A fitted model's guesses for materials that may not exist (not calculations).

ML-r2SCAN meta-GGA predicts that the a-Al2O3/largely disordered Be3Pt interface, with 7 O/nm² at the interface (remark: a learned potential made the glass) has an unrelaxed Wad of 3.1 J/m^2.

ML-HSE06 with spin-orbit coupling where it matters, averaged at 300 K gives MgZn2As2 in P-3m1, no. 164 (carriers: holes) a ⟨mh*⟩ (HSE06) of 0.4 mₑ.

ML-r2SCAN+rVV10 gives Cs4Na2BiSb in P-6m2, no. 187 an effective mass of holes of 2.4 mₑ.

ML-r2SCAN+rVV10 gives a ferrous telluride(110) slab in Fdd2, no. 43 a surface formation energy of 0.4 J/m^2.

ML-HSE06 hybrid DFT gives ordered Mg0.8Zn0.1Hg0.1S in P2_1/m, no. 11 a predicted band gap of 2.4 eV.

ML-r2SCAN meta-GGA predicts that melt-quenched amorphous Hf27Te13Se60 (at.%) (remark: a learned potential made the glass) has a static relative permittivity εr of 18.

ML-r2SCAN+rVV10 with HSE06 band edges gives 1L-Sb2Te3 contacted by As (0001) (remark: this method failed a lab check) a Schottky barrier Φn of -0.1 eV.

ML-r2SCAN meta-GGA predicts that SnGeTe3 in P-31m, no. 162 has an electron-phonon resistivity at 300 K of 84 μΩ·cm.

ML-r2SCAN meta-GGA gives YTe on Si(110) an interfacial energy of 0.6 J/m^2.

ML-r2SCAN meta-GGA predicts that Sr7NiSn8O24 in P4mm has a shear modulus of 91 GPa.

ML-r2SCAN meta-GGA predicts that Li3La(BO3)2 in P2_1/c, no. 14 has a predicted band gap of 5.3 eV.

ML-r2SCAN meta-GGA gives a-Fe67Ta15Mn12Mo6 (at.%) (remark: a learned potential made the glass; the modulus is about 15% above a fully relaxed glass's) a tensile modulus of 145 GPa.

ML-r2SCAN meta-GGA predicts that the (101) surface of CaNi2B2 in Fddd has a surface formation energy of 1.5 J/m^2.

ML-r2SCAN+rVV10 predicts that orthorhombic SrZrO3 (010) on a cubic InP (110) substrate (remark: this method failed a lab check) has an ideal work of separation of 0.8 J/m^2.

ML-r2SCAN+rVV10 predicts that N-terminated Ta2N (11−21) covered by Na (110) (remark: this method failed a lab check) has an ideal work of separation of 1.1 J/m^2.

ML-r2SCAN meta-GGA gives RaSr7Pb8O16 in P3_2, no. 145 a CBM effective mass of 0.7 mₑ.

ML-r2SCAN with hybrid band edges predicts that a-Sc0.7Ta0.3S1.8/Si (remark: a learned potential made the glass; this method failed a lab check) has a conduction band offset (Sc0.7Ta0.3S1.8 relative to Si) of 0.8 eV.

ML-r2SCAN meta-GGA predicts that melt-quenched amorphous (HfO2)0.557(TiO2)0.35(Al2O3)0.093 (remark: a learned potential made the glass) has a static relative permittivity εr of 20.

ML-r2SCAN meta-GGA gives Cu2ScGaO4 in P-3m1, no. 164 (temperature: 300 K) a lattice thermal conductivity without isotope scattering of 17 W/m-K.

ML-r2SCAN+rVV10 gives K2Ge3Pb4F18 in Fmm2 a CBM effective mass of 1.4 mₑ.

ML-r2SCAN+rVV10 gives a neutral Ba vacancy in Ba4Zn2O in I41/amd (Ba-rich) an E_f of 1.1 eV.

ML-r2SCAN meta-GGA predicts that Hf2Zn5CrPd15 in P4/mmm, no. 123 has an intraband plasma frequency of 3.0 eV.

ML-r2SCAN+rVV10 with HSE06 band edges predicts that P63cm YInO3(11-20) on P63/mmc WSe2(0001) has a valence band offset (YInO3 relative to WSe2) of -1.4 eV.

ML-r2SCAN+rVV10 gives melt-quenched amorphous Si13As50Sb7Se30 (at.%) (remark: a learned potential made the glass) a formation energy per atom of -0.1 eV atom⁻¹.

ML-r2SCAN meta-GGA predicts that Hf2ScCo4Bi4 in P312, no. 149 has a bulk modulus of 98 GPa.

ML-r2SCAN+rVV10 predicts that melt-quenched amorphous (HfO2)0.907(Li2O)0.093 (remark: a learned potential made the glass) has a tensile modulus of 141 GPa.

ML-r2SCAN and HSE06 predicts that Zr16AsO31 in P1, no. 1 has an electronic dielectric constant of 4.7.

ML-r2SCAN+rVV10 gives La3P2S in Immm, no. 71 a bulk modulus of 81 GPa.

ML-r2SCAN meta-GGA gives a neutral Ca vacancy in Ca4Rh7Sb6 in Im-3m (Ca-rich) an E_f of 3.2 eV.

ML-HSE06 hybrid DFT gives RbLiIn4Se7 in C2/c, no. 15 a predicted band gap of 2.1 eV.

ML-r2SCAN with HSE06's shift gives melt-quenched amorphous Ge49Te26Se6S19 (at.%) (remark: a learned potential made the glass; this method failed a lab check) a predicted Tauc gap energy ET of 0.5 eV.

ML-r2SCAN+rVV10 gives Pnma NiSi(111) on P63/mmc InGaO3(10-12) (remark: this method failed a lab check) an ideal work of separation of 2.2 J/m^2.